Estimated by a model fitted to DFT

At the ML-estimated r2SCAN+rVV10 level, Fm-3m Al(111) on Pm-3m Na3OCl(100) (remark: this method failed a lab check: work of separation) shows a work of separation of 1.48 J/m2.

According to ML-estimated r2SCAN+rVV10, cubic Ir2P(100) deposited on cubic Ag(100) has a work of separation of 3.07 J/m2.